# Predictions of a model fitted to DFT for real and hypothetical materials

With ML-r²SCAN, we obtain for cubic Zn2Ta2O7 (Fd-3m, no. 227) a mean lattice thermal conductivity with one isotope of each element at 300 K by the Boltzmann equation in r2SCAN of 1.86 W/(m K). With ML-r2SCAN+rVV10 with HSE06 band edges, we obtain for Bi2Se3 (0001) on a BeS (111)B substrate a valence offset (film less substrate) of -0.08 eV. With ML-r²SCAN, we obtain for tetragonal VRhIrZn (P4mm, no. 99) a shear modulus of 94 GPa. With ML-r²SCAN, we obtain for the (Ti_Y + Y_Ti) defect complex in rhombohedral Y2Ti4O11 (R-3c, no. 167) (charge: 0) an energy to exchange two nearby atoms of 2.06 eV. With ML-r²SCAN, we obtain for glassy W40N37H23 (2.178 g/cm3) (remark: a learned potential made the glass) a static dielectric constant of 14.2. With ML-r²SCAN, we obtain for monoclinic ScBe2In3Si2N8 (P2_1, no. 4) a static permittivity of 11.6. With ML-HSE06 + SOC, we obtain for the interface of In0.875Ga0.125P with GaAs0.625Sb0.375, pseudomorphic on AlAs(001) (remark: this method failed a lab check) an electron barrier from the first layer into the second of 0.22 eV. Calculations on the triclinic CaSi2B2O8 (011) surface (P-1, no. 2) with ML-r2SCAN+rVV10 yield an ionization potential of 6.58 eV. With ML-r²SCAN, we obtain for ScHf4Mn5 (P4/mmm) a predicted band gap of 0.00 eV. Calculations on the trigonal Rb3TlCr2O8 (11-20) surface (P-3m1, no. 164) with ML-r²SCAN yield an ionization potential of 6.04 eV. Calculations on the interface between Ir3Ru and amorphous Al2O3 with ML-r²SCAN (remark: a learned potential made the glass; this method failed a lab check) yield an effective work function of 4.87 eV. Calculations on the interface of K0.5Na0.5SbO3 with PbTiO3, pseudomorphic on SrTiO3(001) with an ML model of a dielectric-dependent hybrid + SOC (remark: this method failed a lab check) yield an electron barrier from the first layer into the second of 1.82 eV.